Surrogate-model predictions

According to ML-estimated r²SCAN+rVV10, the cubic GaAs(110)/cubic VFeSb(100) interface has an interfacial work of separation of 1.57 J/m2.

At the ML-estimated r²SCAN+rVV10 level, Pna21 ZnSiN2(010) on Pbca HfO2(010) shows an interfacial work of separation of 4.05 J/m2.

At the ML-estimated r²SCAN+rVV10 level, the cubic LaPt2(111)/hexagonal NbB2(11-20) interface shows an interfacial work of separation of 3.32 J/m2.

According to ML-estimated r²SCAN+rVV10, P63/mmc Hf3Al3C5(0001) on C2/m TiO(20-1) has an interfacial work of separation of 2.29 J/m2.

At the ML-estimated r²SCAN+rVV10 level, the monoclinic Co2Al9(001)/orthorhombic NiB(010) interface shows an interfacial work of separation of 3.18 J/m2.

According to ML-estimated r²SCAN+rVV10, the trigonal PdTe2(0001)/tetragonal RuO2(110) interface has an interfacial work of separation of 0.89 J/m2.

According to ML-estimated r²SCAN+rVV10, P4/mmm CuAu(110) on Fm-3m HoAs(100) has an interfacial work of separation of 1.73 J/m2.

At the ML-estimated r²SCAN+rVV10 level, the tetragonal VNi3(001)/orthorhombic MoP2(010) interface shows an interfacial work of separation of 3.35 J/m2.

According to ML-estimated r²SCAN+rVV10, the rhombohedral Bi3Se4(0001)/monoclinic Ag2SiS3(10-1) interface (remark: this method failed a lab check: work of separation) has an interfacial work of separation of 0.24 J/m2.

According to ML-estimated r²SCAN+rVV10, a Be(0001)/Si-terminated FeSi-type CoSi(111) stack (remark: this method has passed no lab check, and failed one on pairs that react) has an interfacial work of separation of 3.6 J/m2.

At the ML-estimated r²SCAN+rVV10 level, the cubic Co(110)/orthorhombic CrB4(100) interface shows an interfacial work of separation of 4.89 J/m2.

According to ML-estimated r²SCAN+rVV10, the cubic Ta(100)/hexagonal La10Si8O3(10-10) interface has an interfacial work of separation of 2.88 J/m2.

According to ML-estimated r²SCAN+rVV10, the tetragonal NbAs(101)/cubic PrMg2(110) interface has an interfacial work of separation of 2.69 J/m2.

According to ML-estimated r²SCAN+rVV10, the cubic LiAlGe(110)/hexagonal InN(11-20) interface has an interfacial work of separation of 1.62 J/m2.

According to ML-estimated r²SCAN+rVV10, the orthorhombic Nb2C(201)/monoclinic Ba2TiO4(001) interface (remark: this method failed a lab check: work of separation) has an interfacial work of separation of 1.9 J/m2.

According to ML-estimated r²SCAN+rVV10, the tetragonal TaAs(001)/tetragonal Ir3Si(110) interface has an interfacial work of separation of 6.21 J/m2.